Surrogate-model predictions

{"formula": "cubic gallium antimonide", "case": "vanadium in an interstitial position next to N on the Sb site", "xc": "ML-predicted HSE06", "E_bind (N_Sb^0 + vanadium_i^0 ⇌ (N_Sb-vanadium_i)^0, isolated defects minus complex) [eV]": 0.56}